crystal & space group & method & shear elastic modulus [GPa] \\
\hline
Sc6RuZn5 & Cmmm & ML-r²SCAN & 50 \\
Sr4AlTe3 & P2/c & ML-r2SCAN+rVV10 & 17.7 \\
orthorhombic InDySi$_{6}$S$_{3}$O$_{12}$ & Pnma & ML-r2SCAN+rVV10 & 33.8 \\
Y7Sc4Ga3Te3 & R-3m & ML-GGA-PBEsol & 36.6 \\
Sr4Mg8AlIn16Au3 & R-3m & ML-r²SCAN & 21.2 \\
hexagonal Hf$_{5}$FrN$_{6}$ & P6$_{3}$/mmc & ML-r²SCAN & 106 \\
triclinic Pb$_{7}$NiZn$_{8}$Cu$_{16}$Se$_{24}$S$_{8}$ & P1 & ML-r²SCAN & 21.2 \\
rhombohedral MoMn$_{3}$LiO$_{8}$ & R$\bar{3}$m & ML-r²SCAN & 52 \\
trigonal Sc$_{4}$Ni$_{2}$O$_{9}$ & P$\bar{3}$c1 & ML-r2SCAN+rVV10 & 80 \\
rhombohedral LaYO$_{3}$ & R32 & ML-r2SCAN+rVV10 & 48.1 \\
trigonal Cr$_{2}$MnSc$_{4}$MgGe$_{5}$ & P$\bar{3}$m1 & ML-r²SCAN & 59 \\
triclinic Sr$_{6}$H$_{4}$Pt$_{2}$SI$_{6}$ & P$\bar{1}$ & ML-r2SCAN+rVV10 & 11.8 \\
trigonal Rh$_{9}$Ga$_{4}$In$_{2}$Zn$_{2}$Nb & P3m1 & ML-r²SCAN & 70 \\
triclinic LaScTe$_{2}$Al$_{2}$ & P1 & ML-r²SCAN & 32.5 \\
tetragonal Mo$_{4}$Te$_{3}$ & P4/nmm & ML-r2SCAN+rVV10 & 28.1 \\
rhombohedral Ga$_{4}$Pt$_{2}$Au & R$\bar{3}$m & ML-r²SCAN & 21.1 \\